Estimated by a model fitted to DFT

With ML-predicted r2SCAN+rVV10, we obtain for AuSn (0001) [P63/mmc]/Ni3Sn4 (001) [C2/m] an interface separation energy of 1.8 J m⁻².

With ML-predicted r2SCAN+rVV10, we obtain for P63/mmc Ta2GaC(0001) on P63/mmc MoTe2(0001) (remark: this method failed a lab check: work of separation) an interface separation energy of 1.7 J m⁻².